Estimates, from a fitted model

Table. ML-estimated mean atomic volume [Å³ per atom].
KZrCrAs2H2O8 = 13.4
Sc2IrB6 = 9.5
Be4Sr7P = 34
Eu5Er2Ta4BeO19 = 13.2
C12H28NiAs2Se4 = 11.0
K3Ag11Te16 = 29
Al4As7Ga2MgNa = 22
Yb2InNi = 23